Task: estimate the ML-r2SCAN+rVV10 with HSE06 band edges result for a germanium substitutional on indium in AgZnInTe3 in Cm (growth conditions most conducive to defect formation) (remark: further charges may be stable).
Answer: formation energy with the Fermi level at midgap 0.73 eV

Q: What does ML-r²SCAN give for amorphous Si53Mg25Sc22 oxide (remark: a learned potential made the glass)?
A: The static dielectric constant is 8.0.

Task: estimate the ML-r2SCAN+rVV10 result for a-Si0.64Ti0.28Hf0.08O2 (remark: a learned potential made the glass).
Answer: Young's modulus 69 GPa

Q: What does ML-r²SCAN give for Ba0.43Y0.24Ta0.18Ti0.15 amorphous alloy (remark: a learned potential made the glass; the modulus is about 15% above a fully relaxed glass's)?
A: The Young's modulus is 22.3 GPa.